crystal & space group & case & functional & remark & result \\
\hline
Ba0.5Ca0.5Hf0.25Sn0.75O3/CaHf0.5Ti0.5O3 heterojunction, coherently strained to (001)-oriented SrTiO3 & - & - & an ML model of a dielectric-dependent hybrid with spin–orbit coupling & this method failed a lab check & Ec(CaHf0.5Ti0.5O3) - Ec(Ba0.5Ca0.5Hf0.25Sn0.75O3) -0.01 eV \\
triclinic Bi4K3Pa2S12Tl & P-1, no. 2 & - & ML-r²SCAN+rVV10 & - & average electron effective mass 8.1 m_0 \\
mercury in copper at 450 K & - & - & ML-r²SCAN & - & free energy of solute segregation to grain boundaries -0.54 eV \\
glassy In0.52Zn0.36W0.12O1.5 & - & - & ML-r²SCAN+rVV10 & a learned potential made the glass & material density 6.66 g/cm^3 \\
Ga2GeSe & I-42d & O on Ga's site & ML-HSE & further charges may be stable & E(0/−1) - E_VBM 0.46 eV \\
Ge channel with an a-B0.7La0.3O1.5 dielectric & - & - & ML-r²SCAN with hybrid band edges & a learned potential made the glass; this method failed a lab check & conduction band offset (CBO, B0.7La0.3O1.5 relative to Ge) 3.90 eV \\
tetragonal Al8Ge7Zr & P4mm, no. 99 & - & ML-r²SCAN & - & formation enthalpy -0.01 eV/atom \\
film of In3Zr on a-ZrO2 & - & - & ML-r²SCAN & a learned potential made the glass & unrelaxed Wad 1.03 J/m2 \\
Cs2ZnSnTe4 & I-42m & - & ML-r²SCAN and r²SCAN+rVV10 & - & static k value 9.0 \\
triclinic GeO5PV & P-1, no. 2 & - & ML-r²SCAN+U & - & estimated energy gap 1.33 eV \\
rhombohedral KDyS2(10-11)/tetragonal GeO2(110) & - & - & ML-r²SCAN+rVV10 with HSE06 band edges & 4f levels left out & Ev(KDyS2) - Ev(GeO2) 2.34 eV \\
cubic Ge3SeTe2 & Fm-3m, no. 225 & Cu at an interstitial site, under the most favorable growth conditions for the defect & ML-r²SCAN+rVV10 with HSE06 band edges & further charges may be stable & formation energy (EF = Eg/2) 1.27 eV \\
Pt(001) on MgTiO3(0001) (ilmenite structure) & - & - & ML-r²SCAN+rVV10 with HSE06 band edges & - & φBn 2.84 eV \\
VNi2Ga contact to InP(110) & - & - & ML-r²SCAN with HSE06 band edges & this method failed a lab check & φBn 0.20 eV \\
monoclinic PoRb2Se2Ti & C2/m, no. 12 & Nb-for-Po substitution & an ML model of the study of a defect (r²SCAN, against HSE06's band edges, with one trapped carrier's self-interaction removed) & further charges may be stable & mid-gap defect formation energy in the most favourable chemical-potential limit 3.47 eV \\
Ti8Co2CuC8 & P4/nmm & (101) surface & ML-r²SCAN & - & r2SCAN Ead(HCOO) -2.77 eV \\
monoclinic Cu6MnO16Ti4 & P21, no. 4 & - & ML-r²SCAN, quasi-harmonic to first order & - & αV/3 at room temperature (r2SCAN) 7.6 ×10⁻⁶ K⁻¹ \\
tetragonal Ba3In2O6(001)/tetragonal BaS3(100) & - & - & ML-r²SCAN+rVV10 with HSE06 band edges & - & Ev(Ba3In2O6) - Ev(BaS3) -0.32 eV \\
BaTiO3/SrHfO3 heterojunction, coherently strained to (001)-oriented Ba0.5Sr0.5ZrO3 & - & - & an ML model of a dielectric-dependent hybrid with spin–orbit coupling & this method failed a lab check & Ec(SrHfO3) - Ec(BaTiO3) 2.49 eV \\
rhombohedral RbDyO2(10-11) grown on cubic C(110) & - & - & ML-r²SCAN+rVV10 & this method failed a lab check & ideal work of separation (W_sep) 1.03 J/m2 \\
film of Sb on a-HfSiO4, with 7 interfacial O atoms per nm² & - & - & ML-r²SCAN & a learned potential made the glass; this method failed a lab check & effective work function of the metal on the dielectric 5.08 eV \\
LaGaGe2 & P4/mmm & - & ML-r²SCAN & - & Drude plasma energy ħΩ_p 6.55 eV \\
AlB2-type ThNi2(10-10) contact on cubic LuNiSb(110) & - & - & ML-r²SCAN+rVV10 with HSE06 band edges & this method failed a lab check & φBn 0.32 eV \\
Ta3MoMn8 & P3m1 & (10-13) surface & ML-RPBE & - & ΔE_H (RPBE) -0.81 eV \\
rhombohedral BaMgO6Ti2 & R3, no. 146 & neutral vacancy on the O sublattice, oxygen-rich environment & ML-r²SCAN & - & E_f 5.95 eV \\
glassy Ga0.18Si0.14Se0.68 & - & - & ML-r²SCAN+D3 & a learned potential made the glass & formation energy -0.41 eV/atom \\
hexagonal Bi2CoZr6 & P-62m, no. 189 & - & ML-r²SCAN & - & intrinsic resistivity at 300 K 66 uOhm cm \\
glassy aluminum hafnium tantalum silicon oxynitride (Hf/(Al+Hf+Ta+Si) = 0.19, Ta/(Al+Hf+Ta+Si) = 0.08, Si/(Al+Hf+Ta+Si) = 0.07, N/(N+O) = 0.07) & - & - & ML-r²SCAN with HSE06's shift & a learned potential made the glass; this method failed a lab check & estimated Tauc gap 4.89 eV \\
BiGaO3/La0.5Bi0.5GaO3 heterojunction, coherently strained to (001)-oriented SrTiO3 & - & - & an ML model of a dielectric-dependent hybrid with spin–orbit coupling & this method failed a lab check & Ev(BiGaO3) - Ev(La0.5Bi0.5GaO3) 0.31 eV \\
ZrTi3Pb2 & Pmc21 & - & ML-r²SCAN & - & Drude plasma energy ħΩ_p 1.51 eV \\
amorphous Sb14Si13Te73 & - & - & ML-r²SCAN+rVV10 & a learned potential made the glass & material density 5.27 g/cm^3 \\
rhombohedral F10In5Sn21 & R-3m, no. 166 & - & ML-r²SCAN & - & Drude plasma energy ħΩ_p 1.47 eV \\